Na2Mn(CO3)2 (R-3) / ML-r²SCAN+U / effective mass of electrons: 0.89 m0
RbNa2Bi (Pmmn) / ML-r²SCAN+rVV10 / effective mass of electrons: 0.091 m0
LiCd2InSe4 (Pmn21) / ML-r2SCAN / effective mass of electrons: 0.166 m0
B16H10 (P21/c) / ML-r²SCAN+rVV10 / effective mass of electrons: 3.4 m0
C11H10ClCuN3O2 (P-1) / ML-r²SCAN+rVV10 / effective mass of electrons: 20.0 m0
Ba24BeP16H6 (Ibam) / ML-r²SCAN+rVV10 / effective mass of electrons: 2.37 m0
CsGdSe4 (P4/nbm) / ML-r²SCAN+rVV10 / effective mass of electrons: 0.58 m0
AlAsWO6 (P42nm) / ML-r²SCAN+U / effective mass of electrons: 2.21 m0
Li2CaZrF8 (I-4) / ML-r2SCAN / effective mass of electrons: 26.3 m0
Mo2AcBiO6 (C2/m) / ML-r2SCAN / effective mass of electrons: 0.72 m0
RbCa3Cu4H11 (R-3m) / ML-r2SCAN / effective mass of electrons: 0.63 m0
Cs4RbI5 (Immm) / ML-r²SCAN+rVV10 / effective mass of electrons: 0.37 m0
Cu3B5O9 (P212121) / ML-r2SCAN / effective mass of electrons: 1.36 m0
Na2Mg3Cl8 (R-3m) / ML-r2SCAN / effective mass of electrons: 0.41 m0
Sr2BNbO6 (C2/m) / ML-r2SCAN / effective mass of electrons: 1.12 m0
NaHPO3F (P-1) / ML-r2SCAN / effective mass of electrons: 0.55 m0